Values estimated by a neural network for possibly hypothetical materials (not first-principles results):

When V₄SnGa₉ (space group Cmmm) is calculated with ML-r2SCAN, the ΔH_f is -0.19 eV atom⁻¹.
When the (100) surface of Zr2TcCo (space group Fm-3m) is calculated with ML-r2SCAN, the WF is 3.65 eV.
We ran ML-r²SCAN+rVV10 on Ba₂ZnNP (space group P2₁/m) and found that its K_0 is 48.8 GPa.
We ran ML-HSEsol on CaZnBe(SO4)F4 (space group I-4m2) and found that its predicted bandgap is 7.26 eV.
When Tl₃VSe₄ (space group I4̄3m) is calculated with ML-r²SCAN, without spin-orbit coupling, over all directions, the effective mass of electrons is 2.07 m0.
We ran an ML model of a dielectric-dependent hybrid + spin-orbit coupling on the PbHfO₃/SrZrO₃ heterojunction, pseudomorphic on KNbO₃(001) (remark: this method failed a lab check) and found that its conduction band step from the first layer to the second layer is 1.66 eV.
We ran ML-r²SCAN+rVV10 on monolayer Bi2Se3 on NiSi2(110) and found that its unrelaxed work of separation W_sep is 0.42 J/m2.
When glassy titanium magnesium hafnium oxide (Ti₀.₆₄Mg₀.₂₇Hf₀.₀₉O₁.₇₃) is calculated with ML-r²SCAN+rVV10 (remark: a learned potential made the glass), the Young's modulus E is 128 GPa.